# Learned estimates of DFT results for materials that may not exist (not calculations)

| formula | symmetry | case | theory | remark | result |
|---|---|---|---|---|---|
| ZnSiAs₂(100) [I4̄2d]/CO₂(110) [Fm3̄m] heterojunction | - | - | ML-r2SCAN+rVV10 with HSE06 band edges | - | hole barrier from ZnSiAs₂ into CO₂ 4.4 eV |
| ZnO(112̄0) [P6₃mc]/CaS(100) [Fm3̄m] heterojunction | - | - | ML-r2SCAN+rVV10 with HSE06 band edges | - | hole barrier from ZnO into CaS -0.8 eV |
| Mg6Zn5Si | Pnma | - | ML-r2SCAN | - | estimated band-gap energy 0.0 eV |
| a-HfO₂-La₂O₃-Al₂O₃ (molar ratio 66.7:21.3:12) | - | - | ML-r2SCAN+rVV10 | a learned potential made the glass | mass density 7.4 g/cc |
| amorphous Sn78Ga16In6 oxide | - | - | ML-r2SCAN with HSE06's shift | a learned potential made the glass; this method failed a lab check | estimated Tauc bandgap Eg 2.3 eV |
| IrSn on GaN(10-10) | - | - | ML-r2SCAN | - | energy per unit interface area 1.6 J/m2 |
| Na3Cd6SnGe2P18 | P-1 | - | ML-r2SCAN+rVV10 | - | K0 48 GPa |
| Na₂O₇W₂ | #2 | Na self-interstitial | ML-DD-RSH-CAM | further charges may be stable | (+1/0) CTL above the VBM 5.5 eV |
| orthorhombic perovskite CaMnO₃ | - | - | ML-HSE06 | - | ion-clamped dielectric constant 7.0 |
| a-Si₀.₇₈Ta₀.₁₃La₀.₀₉O₁.₇₃N₀.₁₉ | - | - | ML-HSE06 | a learned potential made the glass | estimated energy gap including band tails 4.4 eV |
| NiBeSi | I-4c2 | (001) surface | ML-r2SCAN | - | vacuum work function 4.7 eV |
| LaPt2 on Ga2AsSb(110) | - | - | ML-r2SCAN | - | energy per unit interface area 0.1 J/m2 |
| Co₂La₃Pt₂(110) slab | #57 | - | ML-r2SCAN | - | surface energy σ 1.0 J/m2 |
| CaTeF₆(011̄2) [R3̄] covered by Pd₇Se₂(100) [P2₁/c] | - | - | ML-r2SCAN+rVV10 | this method failed a lab check | work of separation per unit area 0.5 J/m2 |
| CLa₂N₂O₄Si(010) slab | #2 | from the bulk band edges | ML-r2SCAN | - | VBM depth below vacuum 5.9 eV |
| SSe₁₅V₁₆ | #42 | neutral vacant S site, under sulfur-rich conditions | ML-HSE06 | - | ΔEf 4.2 eV |
| In3Ir on amorphous Al2O3 | - | - | ML-r2SCAN | a learned potential made the glass; this method failed a lab check | effective workfunction Φ_eff 3.9 eV |
| a-Si₀.₆Mg₀.₂₉Ta₀.₁₁ON₀.₅₁ | - | - | ML-r2SCAN | a learned potential made the glass | estimated energy gap including band tails 3.0 eV |
| amorphous B53Al47 oxide | - | - | ML-r2SCAN+rVV10 | a learned potential made the glass | tensile modulus 81 GPa |
| a-Si₀.₆₇N₀.₂₃H₀.₁ (2.048 g/cm3) | - | - | ML-r2SCAN+rVV10 | a learned potential made the glass | formation energy relative to the pure elements -0.2 eV per atom |
| Ba₂MnSe₃ | #62 | - | ML-r2SCAN+rVV10 | - | CBM effective mass 0.6 m0 |
| amorphous Nb87Ag13 oxide | - | - | ML-r2SCAN with HSE06's shift | a learned potential made the glass; this method failed a lab check | estimated Tauc bandgap Eg 3.9 eV |
| InAs₀.₁₈₇₅P₀.₈₁₂₅/Hg₀.₄₃₇₅Mg₀.₅₆₂₅Se heterojunction, coherently strained to (001)-oriented InP | - | - | ML-HSE06 + SOC | this method failed a lab check | electron barrier from InAs₀.₁₈₇₅P₀.₈₁₂₅ into Hg₀.₄₃₇₅Mg₀.₅₆₂₅Se -0.2 eV |
| a-SrO-SiO₂ (molar ratio 70:30) | - | - | ML-r2SCAN | a learned potential made the glass | energy of formation (E_form) -3.1 eV per atom |